crystal; theory; remark; formation energy per atom [eV atom⁻¹]
amorphous B27Co56P17; ML-DFT (r2SCAN); a learned potential made the glass; -0.14
amorphous Ta0.65Ge0.23Pb0.07Ti0.05O2.255; ML-r2SCAN+rVV10; a learned potential made the glass; -2.69
amorphous Te53Al33Sn14 oxide; ML-r2SCAN+rVV10; a learned potential made the glass; -1.81
amorphous Si0.48Sr0.33Ti0.19O1.67; ML-r2SCAN+rVV10; a learned potential made the glass; -3.21
amorphous Ge0.42Zr0.35Li0.23O1.655; ML-r2SCAN+rVV10; a learned potential made the glass; -2.58
amorphous Bi0.86Sc0.14O1.5; ML-r2SCAN+rVV10; a learned potential made the glass; -1.62
amorphous Ni60Ba28Zr7Si5 oxide; ML-r2SCAN+rVV10; a learned potential made the glass; -2.23
amorphous B42Mo6Ta13W39; ML-DFT (r2SCAN); a learned potential made the glass; -0.07